Estimates for ideal, clean interfaces

Compound  Functional  Interfacial work of separation [J/m2]
orthorhombic Ca2SiO4(110) covered by orthorhombic ZnGeN2(100)  ML-predicted r2SCAN+rVV10  1.1